Machine-learning estimates, not calculations

According to estimated r2SCAN+rVV10, Mo(110) (Im-3m) on top of WSi2(110) (I4/mmm) has an ideal work of separation (W_sep) of 5.03 J/m².
At the estimated r2SCAN+rVV10 level, Ba4As2O(110) (I4/mmm) on top of CdSe(10-10) (P63mc) shows an ideal work of separation (W_sep) of 0.73 J/m².
According to estimated r2SCAN+rVV10, BaPd(010) (Cmcm) on top of AgI(100) (F-43m) (remark: this method failed a lab check: work of separation) has an ideal work of separation (W_sep) of 1.29 J/m².
At the estimated r2SCAN+rVV10 level, TaAs2(10-1) (C2/m) on top of Pt2Ge(10-10) (P-62m) shows an ideal work of separation (W_sep) of 2.03 J/m².